Surrogate-model predictions

We ran ML-HSE06 on F on O's site next to Ga on Sc's site in cubic Sc2O3 (space group Ia-3) and found that its binding energy (positive if they attract) (F_O(+1) + Ga_Sc(0) → F_O–Ga_Sc(+1)) is 0.23 eV.
We ran ML-HSE06 on interstitial Cl next to interstitial vanadium (V, which isn't a vacancy) in diamond cubic Si (space group Fd-3m) and found that its binding energy (positive if they attract) (Cl_i(+1) + vanadium_i(+1) → Cl_i–vanadium_i(+2)) is 0.53 eV.
When Fe incorporated on the Al sublattice adjacent to Fe incorporated on the Al sublattice in α-aluminum oxide (space group No. 167) is calculated with ML-predicted HSE06, the binding energy (positive if they attract) (Fe_Al(+1) + Fe_Al(+1) → Fe_Al–Fe_Al(+2)) is -0.21 eV.
We ran ML-estimated HSE06 on Ag incorporated on the Hf sublattice adjacent to Cd incorporated on the Hf sublattice in ordered Hf₀.₅Zr₀.₅O₂ (space group No. 7) (atomically ordered alloy) and found that its binding energy (positive if they attract) (between neutral defects) is 0.76 eV.